In place of calculations or measurements, all entries below give a machine-learned model's estimate of what the named method would yield. Some random noise has been added.

Property: impurity-modified work of separation; system: an overlayer of Sn(100) on ZrO2(110) (polar orthorhombic hafnia structure) with S at a dose of 8.1e14 cm^-2 at the buried interface (remark: this method failed a lab check: a work of adhesion's change between two substrates); ML-r2SCAN+rVV10 value: about 1.15 J/m².
We consider a single Sc atom replacing Ge adjacent to a single Ru atom replacing Ge in SiGe, for which the ML-HSE06 binding energy (cost of moving the two defects far apart, all species neutral) is about 0.6 eV.
Checked the ML-r2SCAN relaxed separation work for Cu(111) in contact with TiN(110) (rock salt structure) across an interface containing 1/3 ML of P (remark: not checked against measurements) and got 2.11 J/m2.
Property: relaxed film-substrate work of separation; system: the Ru(0001)/B-ended aluminium diboride-type ZrB2(0001) interface after the addition of 9.0 atoms of O per square nanometre (remark: not checked against measurements); ML-r2SCAN value: 0.6 J/m2.
ML-HSE06 neutral complex binding energy for a complex of an interstitial S atom and substitutional Bi on the Ga site at nearest-neighbour separation in GaP: 2.1 eV.
